All results below come from a machine-learned surrogate that estimates what the named method would give; none is a calculation or measurement. Some random noise has been added.

Within the ML-predicted HSE approximation, the complex binding energy (neutral pair from neutral constituents, positive if bound) for the complex formed by a carbon interstitial defect and a sodium-for-silicon substitution in zinc-blende SiGe (chemically ordered alloy) takes the value about 2.7 eV.
Estimated binding energy E_b for neutral defects (isolated defects minus complex) for a pair made of a substitutional S dopant and a substitutional Mn dopant (S_{Si}–Mn_{Si}) in diamond cubic silicon (Fd-3m) (ML-predicted HSE): 2.23 eV.
The ML-predicted HSE value of the incremental binding energy (separate cluster and interstitial minus the combined complex, all neutral) for diamond cubic Si (Fd-3m) containing a single silver interstitial attached to a vacancy whose nearest neighbours include two Ge is 4.2 eV.
This section concerns a pair made of Zr at an interstitial site and a vanadium substitutional in α-germanium, whose complex binding energy (> 0 is attractive) for neutral defects in ML-predicted HSE is 1.5 eV.
For a defect pair of interstitial W and a substitutional Bi atom (W_i–Bi_Si) in Si-I, the binding energy (positive if they attract) (between neutral defects) expected from ML-predicted HSE is about 0.4 eV.
Density functional theory with ML-predicted HSE puts the total complex binding energy (summed formation energies of the neutral constituents minus that of the neutral cluster) for a cluster of two Se and two Ga substituted next to a vacancy in Si at 8.06 eV.
Checked the ML-predicted HSE E$_b$ (neutral pair from neutral constituents, energy released on pairing) for Y substituting for Si paired with an Ag interstitial in zinc blende Si$_{0.5}$Ge$_{0.5}$ (modeled as an ordered alloy) and got 2.6 eV.
[ML-predicted HSE] The binding energy of the complex (energy cost of separating the pair) for neutral defects for the Te_Si-Nb_Si complex in diamond cubic Si is 1.9 eV.
If you need the binding energy (positive if they attract) (between neutral defects) for S on Si's site next to interstitial Al in zinc-blende SiGe (F-43m, an ordered alloy), ML-predicted HSE gives 2.3 eV.
As for a phosphorus dopant on a germanium site complexed with a sulfur interstitial defect in zinc-blende Si₀.₅Ge₀.₅ (chemically ordered alloy), the complex binding energy for neutral defects (positive means attraction) with ML-predicted HSE comes out at 0.9 eV.
Note on a vacancy decorated with two Si and two P on adjacent substitutional sites in Ge: cluster binding energy (isolated neutral vacancy and dopants minus the neutral cluster) with ML-predicted HSE is 2.6 eV.
In this work, the binding energy Eb (energy cost of separating the pair) for neutral pair from neutral constituents for the nitrogen-nitrogen pair (N_Ge–N_Ge) in zinc-blende Si₀.₅Ge₀.₅ (No. 216, an ordered alloy) at the ML-predicted HSE level is about 1.37 eV.
Here the binding energy of the complex for neutral pair from neutral constituents (energy released on pairing) for Br on Si's site next to interstitial Pt in diamond cubic Si (Fd-3m) is given by ML-predicted HSE as 1.78 eV.
System: the S_Si–Br_Si center in diamond cubic Si; functional: ML-predicted HSE; E_bind for neutral defects (energy cost of separating the pair): 2.79 eV.
Applied to a boron substitutional neighboring a silver substitutional in diamond cubic Si (Fd-3m), ML-predicted HSE gives the pair binding energy for neutral pair from neutral constituents (isolated defects minus complex) as 0.67 eV.
Going by ML-predicted HSE, the total association energy (energy released when the vacancy and all dopants come together, all species neutral) for the dopant-decorated vacancy ZnBe2V in diamond-cubic Ge (Fd-3m) should be 1.95 eV.
Property: incremental binding energy (separate cluster and interstitial minus the combined complex, all neutral); system: a vacant site bordered by one P in substitutional positions in diamond cubic Si (Fd-3m) after capturing an interstitial niobium atom; ML-predicted HSE value: 2.6 eV.
